Surrogate-model predictions for real and hypothetical materials (not first-principles results):

ML-r²SCAN+rVV10 run on rhombohedral O12Rb2Sb4Sr in No. 148 finished: average electron effective mass = 0.4 m₀
ML-r²SCAN+rVV10 run on tetragonal Ba7Hf4O15 in No. 139 finished: average electron effective mass = 0.7 m₀
ML-r²SCAN+rVV10, without spin-orbit coupling, over all directions run on trigonal potassium tellurate(IV) (K2TeO3) in No. 147 finished: average electron effective mass = 1.3 m₀
ML-r²SCAN+rVV10 run on Ca3Hf2Ga2SnS11 in P-1 finished: average electron effective mass = 0.9 m₀
ML-r²SCAN+U+rVV10 run on K2MnAuBr6 in I4/mmm finished: average electron effective mass = 0.4 m₀
ML-r²SCAN+U run on tetragonal O8Se2SrZn in No. 119 finished: average electron effective mass = 0.5 m₀
ML-r²SCAN+U run on Y2GeCoO6 in P21/c finished: average electron effective mass = 11 m₀
ML-r2SCAN run on monoclinic Ag5Ba2ErS6 in No. 12 finished: average electron effective mass = 0.6 m₀
ML-r²SCAN+U run on MnSi2O6 in C2/m finished: average electron effective mass = 4 m₀
ML-r²SCAN+U run on rhombohedral CrMg2O8V3 in No. 148 finished: average electron effective mass = 11 m₀
ML-r²SCAN+U run on RbZn2Mo3F16 in P2/m finished: average electron effective mass = 14 m₀
ML-r2SCAN run on Cs9NdNb3V15O51 in Cmc21 finished: average electron effective mass = 5 m₀